Surrogate-model predictions for real and hypothetical materials (not first-principles results):

RbAuS4 (space group P2/c)
functional: ML-DFT-r2SCAN
G-modulus: 7.6 GPa

Ca5Cu2Bi3Sb2 (space group P-3m1)
functional: ML-r²SCAN+rVV10
G-modulus: 24.2 GPa

TiNiBe4 (space group F-43m)
functional: ML-DFT-r2SCAN
G-modulus: 137 GPa

Y2TiPt2In3 (space group Amm2)
functional: ML-DFT-r2SCAN
G-modulus: 46.9 GPa

BaSe2 (space group I4/mcm)
functional: ML-r²SCAN+rVV10
G-modulus: 20.5 GPa

Sm2(CN2)3 (space group C2/m)
functional: ML-DFT-r2SCAN
G-modulus: 40.4 GPa

Ba7Zn3In4Cu2Au (space group I4mm)
functional: ML-DFT-r2SCAN
G-modulus: 12.6 GPa

FeCr3O6 (space group R3)
functional: ML-DFT-r2SCAN
G-modulus: 106 GPa

ZrNb4Mo (space group Pmm2)
functional: ML-DFT-r2SCAN
G-modulus: 30.5 GPa

Sr2BeAl (space group R3m)
functional: ML-r²SCAN+rVV10
G-modulus: 11.0 GPa

AgPbAsSe3 (space group P21/c)
functional: ML-DFT-r2SCAN
G-modulus: 11.4 GPa

Ba3TaNb3Sb2O18 (space group P63)
functional: ML-DFT-r2SCAN
G-modulus: 44.8 GPa